Formula	Symmetry	System	Method	Remark	Result
Hf2InN	P63/mmc	-	ML-r2SCAN+rVV10, quasi-harmonic to first order	-	r2SCAN-calculated average linear thermal expansivity at room temperature 7.8 ppm/K
AuCd4	Im-3m	(321) surface	ML-r2SCAN meta-GGA	-	surface energy per unit area 0.57 J/m²
Li8TaNb7O24	R3	interstitial H	ML-HSE06 hybrid DFT	further charges may be stable	(+/0) defect level above the top of the valence band 4.37 eV
Sc6FePd3Se6	I-42m	-	ML-r2SCAN+U	without LO-TO splitting	top zone-centre optical mode 285 cm⁻¹